# ML estimates for real and hypothetical materials (not first-principles results)

monoclinic holmium tantalum oxide (Ho₃TaO₇) (space group Cm), at 300 K / ML-r²SCAN / median heat-carrier lifetime 8 ps
hexagonal RbCrAsPd₃₂S₁₈ (space group P-62m) / ML-r²SCAN / volume scaling exponent of the magnetic moment 0.4
tetragonal NbMn₂In₄ intermetallic (space group I4/mmm) / ML-r²SCAN / longitudinal speed of sound 4.3 km/s
tetragonal Hf₅Al₁₅Ga₄Co₂₄ intermetallic (space group P-42c) / ML-r²SCAN / intensity reflection coefficient at 633 nm 50 %
orthorhombic La₆Be₃InSnIr (space group Pmm2) / ML-r²SCAN / λ at the reflectance dip 512 nm
trigonal calcium copper sulfide (CaCu₂S₂) (space group P-3m1), point defect Hᵢ / ML-r2SCAN with HSE06 band edges (remark: further charges may be stable) / (+/0) charge transition level below the CBM 1.5 eV
P213 CoSi(100) on C2/c Nb2O5(001) / ML-r2SCAN+rVV10 with HSE06 band edges (remark: this method failed a lab check) / p-type SBH 3.8 eV
InₓAl₁₋ₓN (x = 0.125)/In₀.₁₂₅Al₀.₃₇₅Ga₀.₅N grown on AlN(0001) / ML-HSE06 with spin–orbit coupling / predicted band gap E_g of In₀.₁₂₅Al₀.₈₇₅N 4.3 eV